Approximate values from a learned model (not simulated directly).

triclinic Cu2RuO5 in P-1 by ML-DFT (r2SCAN) => bulk modulus 77 GPa
amorphous Te0.55Se0.23Ge0.22 by ML-r2SCAN+D3 (remark: a learned potential made the glass) => per-atom formation energy 0.00 eV atom⁻¹
α-silicon nitride-type Si3N4 (10−10) covered by Co (0001) by ML-r2SCAN+rVV10 with HSE06 band edges => Ec − EF at the interface 3.98 eV
triclinic Hf3TiO8 in P-1, Hf–Ti antisite pair, charge: 0 by ML-DFT (r2SCAN) => E_f (close antisite pair) -0.07 eV
I4/mmm Na4OI2(001) on P4/nmm SmSF(001) by ML-r2SCAN+rVV10 (remark: this method failed a lab check) => work of interfacial separation 0.35 J/m^2
MgGa2O4 (001) covered by Au (001) by ML-r2SCAN+rVV10 (remark: this method failed a lab check) => work of separation (WoS) 0.78 J/m^2
amorphous W0.6Nb0.27Ti0.13O2.73 by ML-r2SCAN with HSE06's shift (remark: a learned potential made the glass; this method failed a lab check) => estimated Tauc gap 4.01 eV
amorphous hafnium aluminum oxynitride (Al/(Hf+Al) = 0.3, N/(N+O) = 0.07) by ML-r2SCAN with HSE06's shift (remark: a learned potential made the glass; this method failed a lab check) => estimated Tauc gap 4.72 eV
monoclinic MgCdSbBr7 in P2 by ML-r2SCAN+rVV10 => mh* 1.97 m_0
trigonal KZnGdCl6 in P-31c by ML-r2SCAN+rVV10 => estimated bandgap energy 4.30 eV
amorphous SiO2/HfO2 with an oxide layer of 75% Y and 25% Yb by ML-DFT (r2SCAN) (remark: a learned potential made the glass; this method failed a lab check; the HfO2 is largely crystalline) => threshold voltage shift -0.365 V
YInO3/LaIn0.5Ga0.5O3 interface, pseudomorphic on BiAl0.75Sc0.25O3(001) by an ML model of a dielectric-dependent hybrid + spin-orbit coupling (remark: this method failed a lab check) => conduction-band edge of LaGa0.5In0.5O3 above that of YInO3 0.23 eV